Estimates for ideal, clean interfaces

{"compound": "ThSe(100) (Fm-3m) deposited on SrCuAs(10-10) (P63/mmc)", "method": "ML-r2SCAN+rVV10", "remark": "this method failed a lab check: work of separation", "work of separation [J/m²]": 1.03}
{"compound": "RbO(011) (Immm) deposited on LiAlSi(110) (F-43m)", "method": "ML-r2SCAN+rVV10", "work of separation [J/m²]": 0.27}